Compound	Space group	System	Theory	Result
F7 Ni5	P-1	-	ML-r²SCAN	hole effective mass m$_{p}$* 9.3 mₑ
Zr3Ba4Mn4	Immm	neutral Zr vacancy, Zr-rich	ML-r²SCAN	defect formation enthalpy ΔH$_{f}$ 1.37 eV